According to ML-HSE06 + SOC, In0.3125Ga0.6875As0.75Sb0.25/GaP0.3125Sb0.6875 on Ge(110) (remark: this method failed a lab check) has a valence band offset of In0.3125Ga0.6875As0.75Sb0.25 with respect to GaP0.3125Sb0.6875 of -0.18 eV. According to ML-HSE06 + SOC, the junction between In0.1875Ga0.8125As0.25Sb0.75 and In0.0625Ga0.9375As0.3125Sb0.6875 on GaSb(001) (remark: this method failed a lab check) has a valence band offset of In0.1875Ga0.8125As0.25Sb0.75 with respect to In0.0625Ga0.9375As0.3125Sb0.6875 of -0.02 eV. According to ML-HSE06 + SOC, the junction between ZnSe and GaP on Ge(110) (remark: this method failed a lab check) has a valence band offset of ZnSe with respect to GaP of -0.59 eV. According to ML-HSE06 + SOC, the junction between AlAs0.4375Sb0.5625 and Al0.125Ga0.875As0.4375Sb0.5625 on InAs(001) (remark: this method failed a lab check) has a valence band offset of AlAs0.4375Sb0.5625 with respect to Al0.125Ga0.875As0.4375Sb0.5625 of -0.43 eV.